Estimated by a model fitted to DFT

| crystal | method | remark | work of separation W<sub>sep</sub> [J/m^2] |
|---|---|---|---|
| I4/mmm NbPd3(101) on R-3c Ga2O3(01-12) | surrogate r²SCAN+rVV10 | this method failed a lab check: work of separation | 3.26 |
| R32 Ni<sub>3</sub>Se<sub>2</sub>(10-11) on Pm-3m BaSnO<sub>3</sub>(110) | surrogate r²SCAN+rVV10 | this method failed a lab check: work of separation | 0.99 |
| Fddd Sc<sub>2</sub>Se<sub>3</sub>(001) on Pm-3m TlBr(110) | surrogate r²SCAN+rVV10 | - | 0.72 |
| I-42d AgInSe<sub>2</sub>(103) on P6<sub>3</sub>/mmc LiO(0001) | surrogate r²SCAN+rVV10 | - | 0.5 |
| Pm-3m Ti<sub>3</sub>AlN(110) on Pm-3m SmRh(100) | surrogate r²SCAN+rVV10 | - | 4.68 |
| Pm-3m PrMg(100) on Fm-3m YP(100) | surrogate r²SCAN+rVV10 | - | 1.66 |
| Pm-3m RuAl(100) on I4/mmm Gd<sub>2</sub>BiO<sub>2</sub>(103) | surrogate r²SCAN+rVV10 | - | 2.84 |
| Fm-3m Rb<sub>2</sub>S(110) on Fm-3m Na<sub>2</sub>Se(110) | surrogate r²SCAN+rVV10 | - | 0.38 |
| Pm-3m AuZn(111) on P6<sub>3</sub>/mmc BN(0001) | surrogate r²SCAN+rVV10 | this method failed a lab check: work of separation | 0.45 |
| Fm-3m Pt(111) on I-42d CuAlTe2(110) | surrogate r²SCAN+rVV10 | this method failed a lab check: work of separation | 2.18 |
| P6<sub>3</sub>/mmc Co(10-11) on Fm-3m LaTe(100) | surrogate r²SCAN+rVV10 | - | 2.28 |
| Pm-3m AuZn(110) on Fd-3m LaPt<sub>2</sub>(110) | surrogate r²SCAN+rVV10 | - | 2.82 |
| R-3m PtCoO<sub>2</sub>(0001) on Fmmm Cs<sub>2</sub>P<sub>3</sub>(001) | surrogate r²SCAN+rVV10 | this method failed a lab check: work of separation | 1.12 |
| I4/mcm Ta2Si(112) on Fm-3m Au(111) | surrogate r²SCAN+rVV10 | - | 3.27 |
| Pm-3m CoAl(110) on P2<sub>1</sub>/m Zn<sub>3</sub>Mo<sub>2</sub>O<sub>9</sub>(001) | surrogate r²SCAN+rVV10 | this method failed a lab check: work of separation | 1.31 |
| P6/mmm NbAu<sub>2</sub>(10-10) on Pm-3m HfIr<sub>3</sub>(100) | surrogate r²SCAN+rVV10 | - | 6.47 |
| I-4 Ni<sub>3</sub>P(110) on Fm-3m SnF<sub>3</sub>(100) | surrogate r²SCAN+rVV10 | this method failed a lab check: work of separation | 0.51 |
| Pm-3m MgAg(100) on Fm-3m HfN(100) | surrogate r²SCAN+rVV10 | - | 2.12 |
| Fm-3m LiI(110) on P-3m1 Ba<sub>3</sub>MgNb<sub>2</sub>O<sub>9</sub>(11-20) | surrogate r²SCAN+rVV10 | - | 0.99 |
| I4/mmm CsAuCl<sub>3</sub>(001) on I4<sub>1</sub>/amd In<sub>2</sub>S<sub>3</sub>(001) | surrogate r²SCAN+rVV10 | - | 0.21 |
| P-4m2 AlInP<sub>2</sub>(001) [zincblende (100)] on Fd-3m MgAl<sub>2</sub>O<sub>4</sub>(100) | surrogate r²SCAN+rVV10 | - | 1.57 |
| Fm-3m Co(100) on C2/m Nb<sub>2</sub>Se(001) | surrogate r²SCAN+rVV10 | - | 2.2 |
| R-3m Cs2O(0001) on P63/mmc BaAgSb(0001) | surrogate r²SCAN+rVV10 | - | 0.42 |
| Fm-3m Pd(110) on P4/mmm BaNb<sub>4</sub>O<sub>6</sub>(001) | surrogate r²SCAN+rVV10 | - | 1.86 |